Properties predicted by machine learning for possibly hypothetical materials:

When SrIn2As [Amm2] is calculated with ML-r²SCAN+rVV10, the optical reflectivity R at 450 nm is 53.5 %. When SrAl4GaSi5 [Pm-3m, cubic] is calculated with ML-r2SCAN, the optical reflectivity R at 450 nm is 56.2 %. We ran ML-r2SCAN on La3Sc12Cu3Ag2Rh4 [Pnnm, orthorhombic] and found that its optical reflectivity R at 450 nm is 44.8 %. When TaNbPdP [P2_1/m, monoclinic] is calculated with ML-r2SCAN, the optical reflectivity R at 450 nm is 50.5 %. We ran ML-r2SCAN on PtNi6Y2 [P-62m] and found that its optical reflectivity R at 450 nm is 55.7 %. When NbPdGa [P6_3/mmc, hexagonal] is calculated with ML-r2SCAN, the optical reflectivity R at 450 nm is 53.2 %. We ran ML-r2SCAN on YLaCu [Pnma, orthorhombic] and found that its optical reflectivity R at 450 nm is 51.2 %. When La6Cu3Te3SeS5 [C2/m, monoclinic] is calculated with ML-r²SCAN+rVV10, the optical reflectivity R at 450 nm is 29.3 %.